Estimates, from a fitted model

ML-estimated band gap [eV]:
Ba5ZnNiSe3S4 | 1.71
GeSe0.1Te0.9 | 0.65
Rb3Pt7I4Br15 | 1.70
InP0.15Sb0.85 | 0.20
RbCuPS4 (Pnma) | 2.05
Li3SeI | 4.06
GaBiS3 | 1.83
(OH4)2PtCl6 | 2.85
LuAsS4 | 2.39
SrH2V2O7 | 2.87
As4SnSe7 | 1.17
KBiAs2S6 | 1.78
Ta0.95Y3Nb0.05O7 | 4.39
CsFe0.24As0.76Se2 | 1.26
Tm2Se0.3S2.7 | 2.64
Sr4SeO3 (R-3m) | 3.96
Li1.4Ag0.6ZnSnS4 | 2.40
RbCr5O8 | 2.49
Be0.86Hg0.14Te | 2.07
Ag8Si0.1Ge0.9S6 | 1.27
CsHoW2O8 (P2/c) | 4.19
AgP10 | 1.49
Mo0.71W0.29S0.28Se1.72 | 1.63
LiCuAs3O9 (P2_12_12_1) | 3.25
AsErS3 | 1.88
Cs2Y2S4 | 3.89
Ni0.96Rh0.04S | 0.30
RbYBeTe3 | 1.95
Tm2O0.24S2.76 | 2.77
Li2Se2O7 | 4.89
Na2BaSiS4 | 4.24
VZn1.8Mg0.2SbO6 | 2.89